These calculated values have been blurred a little, so none is exact.

System: single-layer α-In2Se3 (octahedral In down) in contact with Ru(0001); functional: approximate r2SCAN+rVV10; W_ad (unrelaxed): 2.78 J/m2.
The approximate HSE06 functional places the E_b for Fermi energy at the conduction band edge (positive means attraction) for the complex formed by silicon-site gallium and carbon-site nitrogen in 4H-SiC (P63mc) at 0.9 eV.
For the valence band discontinuity ΔE_v (positive if higher in the first layer) of the In0.1875Al0.5Ga0.3125Sb–In0.625Ga0.375As0.8125Sb0.1875 heterointerface, strained to InAs (001), approximate HSE06+SOC yields about 0.15 eV.
Within approximate r2SCAN with HSE06 band edges, the E_F − E_v at the interface for the Pt2Si/AlGaSb2(001) interface (remark: this method failed a lab check: a barrier's change between two contacts on one III–V crystal; this method failed a lab check: a barrier's change between two nitrides or other such compounds on Si or Ge) comes to 0.65 eV.
Checked the approximate r2SCAN activation barrier for migration along the (2 0 -1) plane (upper bound) for lanthanum diffusing interstitially in Al2O3 (C2/m, θ-phase, charge state +3) and got 2.9 eV.
If approximate r2SCAN+rVV10 with HSE06 band edges is used for P42/nmc HfO2(001) on Fm-3m SrTe(100), the resulting valence band discontinuity ΔE_v (positive if higher in the film) is about -3.5 eV.
[approximate r2SCAN+rVV10 with HSE06 band edges] The conduction band discontinuity ΔE_c (positive if higher in the top layer) for a vertical CaFI/MoTe2 heterostructure of monolayers is 1.58 eV.
The approximate HSE06 E_CBM - E(+/0) for the complex formed by aluminum-site hafnium and nitrogen-site oxygen in AlN is about 1.45 eV.
This section concerns a vertical MoS2/SbI3 heterostructure of monolayers, whose conduction band discontinuity ΔE_c (positive if higher in the top layer) in approximate r2SCAN+rVV10 with HSE06 band edges is about 0.17 eV.
Next is N substituting for As at the In0.25Ga0.75As/GaAs(001) heterointerface (0.78×10¹⁴ per cm²), where approximate r2SCAN puts the energy to transfer the dopant from the In0.25Ga0.75As interior to the interface at about -0.05 eV.
As for a vertical SnSe/MoSeS heterostructure of monolayers (remark: this method failed a lab check: barrier for holes), the valence band discontinuity ΔE_v (positive if higher in the bottom layer) with approximate r2SCAN+rVV10 with HSE06 band edges comes out at about -1.04 eV.
According to approximate HSE06 (VASP, unrelaxed), the electron injection barrier shift for wide sample 9 of the contact of amorphous Ti0.50Si0.50 on silicon with Si replaced by S at plane 4, site 8 (4 Si neighbours) equals about -0.63 eV.
